Compound  Symmetry  Method  Remark  Highest zone-center phonon frequency [cm⁻¹]
Ca4LaZrGa3O12  C2  ML-DFT (r2SCAN)  without LO-TO splitting  763
orthorhombic Mn3CoNi2Ge3  Ama2  ML-DFT (r2SCAN)  without LO-TO splitting  297
monoclinic Li2PaFe6O13  Cc  ML-r2SCAN+U  without LO-TO splitting  714
triclinic Bi2GaZrVO9  P1  ML-r2SCAN+rVV10  without LO-TO splitting  869